# Neural-network predictions for materials that may not exist

amorphous B89Y7N4 oxide | ML-r2SCAN with HSE06's shift (remark: a learned potential made the glass; this method failed a lab check) | estimated optical band gap (Tauc) 6.9 eV
zirconium monotelluride (10-11) [P-6m2]/potassium magnesium fluoride (100) [Pm-3m] junction | ML-r2SCAN+rVV10 (remark: this method failed a lab check) | work of interfacial separation 0.8 J/m^2
orthorhombic Ga1 La4 N5 in Cmc2_1, No. 36 | ML-r2SCAN+rVV10 | G 47 GPa
Sr6Ca4Cd5Te15 in P-4m2, V on Cd's site, in the growth that favours it most | ML-r2SCAN+rVV10 with HSE06 band edges (remark: further charges may be stable) | defect formation enthalpy with the Fermi energy at midgap 0.9 eV